Source of all values: a machine-learned model estimating the named method's output, not calculations or measurements. Some random noise has been added.

Using surrogate DFT-HSE06, we find that the binding energy (positive if they attract) (between neutral defects) for Fe on Si's site next to Sn on Si's site in zinc-blende SiGe (F-43m, an ordered alloy) is about 0.3 eV.
Surrogate DFT-HSE06 binding energy of the complex (neutral pair from neutral constituents, isolated defects minus complex) for Sc in an interstitial position paired with H in an interstitial position in silicon-I: 1.71 eV.
The short answer is that the surrogate DFT-HSE06 interstitial trapping energy for the defect in Si made by adding an extra molybdenum atom between lattice sites to a dopant-vacancy complex of composition C2V (remark: all defects neutral) is 3.6 eV.
With exchange and correlation described by surrogate DFT-HSE06, the incremental interstitial binding energy for zinc at an interstitial site trapped by a vacancy decorated with two Zn on adjacent substitutional sites in α-Ge (remark: all defects neutral) is 3.09 eV.
Applied to one palladium atom in an interstitial position attached to a dopant-vacancy complex of composition N4V in diamond-cubic germanium (remark: all defects neutral), surrogate DFT-HSE06 gives the binding energy of the added interstitial as 1.22 eV.
